Surrogate-model predictions

At the surrogate r2SCAN+rVV10 level, La (001) on pseudobrookite-structured Ta3N5 (110) (remark: this method failed its lab check) shows a work of separation of 2.14 J/m².

According to surrogate r2SCAN+rVV10, Al (001) on rhombohedral perovskite-structured LaAlO3 (10−10) (remark: this method failed a lab check: a work of adhesion's change between two substrates) has a work of separation of 1.01 J/m².

According to surrogate r2SCAN+rVV10, bcc Ta (111) on top of rhombohedral In6WO12 (0001) (remark: this method failed a lab check: work of separation) has a work of separation of 3.12 J/m².

According to surrogate r2SCAN+rVV10, Pb(111) on ZrO2(111) (baddeleyite structure) (remark: this method failed a lab check: a work of adhesion's change between two substrates) has a work of separation of 0.43 J/m².

At the surrogate r2SCAN+rVV10 level, rhombohedral Pt2Te3 (0001) on top of orthorhombic RuB2 (110) shows a work of separation of 1.12 J/m².

According to surrogate r2SCAN+rVV10, tetragonal BaWO4 (001) on top of cubic MgAl2O4 (100) has a work of separation of 1.94 J/m².

According to surrogate r2SCAN+rVV10, trigonal Ta2C (0001) on top of hexagonal Zr5Ge3 (0001) has a work of separation of 4.2 J/m².

According to surrogate r2SCAN+rVV10, hexagonal Mo2GaC (0001) on top of cubic AlAs (111)A (remark: this method failed a lab check: work of separation) has a work of separation of 2.79 J/m².

According to surrogate r2SCAN+rVV10, Pu2C3-type Y2C3 (100) on top of tetragonal Ga2AsP (001) [zincblende (100)] (remark: this method failed a lab check: work of separation) has a work of separation of 1.94 J/m².

According to surrogate r2SCAN+rVV10, hexagonal Pm (0001) on top of monoclinic Co2Al9 (101) has a work of separation of 3.01 J/m².

At the surrogate r2SCAN+rVV10 level, cubic Mo3Si (111) on top of rhombohedral KSmS2 (0001) (remark: this method failed a lab check: work of separation) shows a work of separation of 0.52 J/m².

According to surrogate r2SCAN+rVV10, cubic Ca (100) on top of orthorhombic CoGe2 (111) has a work of separation of 2.26 J/m².

According to surrogate r2SCAN+rVV10, α-Pt2Si (100) on top of fcc Rh (110) has a work of separation of 3.64 J/m².

At the surrogate r2SCAN+rVV10 level, tetragonal Zr2Ni (101) on top of fcc Ni (110) shows a work of separation of 4.56 J/m².

At the surrogate r2SCAN+rVV10 level, hexagonal Pd2Ge (11-21) on top of tetragonal TaO2 (101) shows a work of separation of 2 J/m².

According to surrogate r2SCAN+rVV10, Pmn21 Cu2ZnSiS4(010) on I-42d AgAlSe2(103) has a work of separation of 0.37 J/m².

At the surrogate r2SCAN+rVV10 level, β-Mo2N (001) on top of rhombohedral LaCuO2 (01-12) (remark: this method failed a lab check: work of separation) shows a work of separation of 1.45 J/m².

According to surrogate r2SCAN+rVV10, tetragonal Ta2Se (001) on top of rhombohedral LaCuO2 (11-20) (remark: this method failed a lab check: work of separation) has a work of separation of 0.45 J/m².

According to surrogate r2SCAN+rVV10, orthorhombic Fe3C (110) on top of hexagonal Ta4AlC3 (0001) has a work of separation of 4.6 J/m².

At the surrogate r2SCAN+rVV10 level, tetragonal CsN3 (112) on top of rock-salt MgO (100) shows a work of separation of 0.5 J/m².

According to surrogate r2SCAN+rVV10, I41/a CaWO4(101) on R-3m B6P(01-12) has a work of separation of 1.05 J/m².

According to surrogate r2SCAN+rVV10, C2/m CuAl(10-1) on Pm-3m PbTiO3(100) (remark: this method failed a lab check: work of separation) has a work of separation of 1.86 J/m².

At the surrogate r2SCAN+rVV10 level, Fm-3m Rh(100) on I41md NbAs(103) shows a work of separation of 3.77 J/m².

According to surrogate r2SCAN+rVV10, β′-NbRu (111) on top of antiperovskite Ti3InN (100) has a work of separation of 4.21 J/m².